MoSiO5(010) (space group P21/c, no. 14), from the bulk band edges | ML-r2SCAN+rVV10 | ionisation energy: 8.58 eV
Rb2BaNpO5(001) (space group Immm, no. 71), from the bulk band edges | ML-HSE06 | ionisation energy: 3.54 eV
Mg3Al2As4 (space group C2/c), (101) surface, from the bulk band edges | ML-r2SCAN | ionisation energy: 4.51 eV
Sr4Ge3O10(110) (space group I4/mmm, no. 139), from the bulk band edges | ML-HSE06 | ionisation energy: 7.46 eV
gadolinium orthoaluminate(001) (space group Pnma, no. 62), from the bulk band edges | ML-r2SCAN | ionisation energy: 6.72 eV
indium sesquitelluride(001) (space group P21/m, no. 11), from the bulk band edges | ML-r2SCAN+rVV10 | ionisation energy: 5.31 eV
SrScAsO (space group P63mc), (11-20) surface, from the bulk band edges | ML-r2SCAN | ionisation energy: 3.47 eV
Ba4Ce2In2O11(010) (space group Pm, no. 6), from the bulk band edges | ML-HSE06 | ionisation energy: 5.91 eV
TlAgTe3(11-1) (space group C2/c, no. 15), from the bulk band edges | ML-HSE06 | ionisation energy: 4.92 eV
Cs4U3Mn6Si4HgO30(011) (space group P-1, no. 2), from the bulk band edges | ML-r2SCAN+U | ionisation energy: 5.32 eV
Li2AgAs(100) (space group Cmcm, no. 63), from the bulk band edges | ML-r2SCAN | ionisation energy: 3.17 eV
nickel dichloride(310) (space group Fd-3m, no. 227), from the bulk band edges | ML-r2SCAN+U+rVV10 | ionisation energy: 7.79 eV
Sr4Sb2O(301) (space group I4/mmm, no. 139), from the bulk band edges | ML-HSE06 | ionisation energy: 2.62 eV
NaC6F5(021) (space group Cmcm, no. 63), from the bulk band edges | ML-HSE06 | ionisation energy: 7.21 eV
LaGaSSe2 (space group P21/c), (010) surface, from the bulk band edges | ML-r2SCAN | ionisation energy: 6.03 eV
Cd5TeSe4(100) (space group I-4m2, no. 119), from the bulk band edges | ML-HSE06 | ionisation energy: 5.94 eV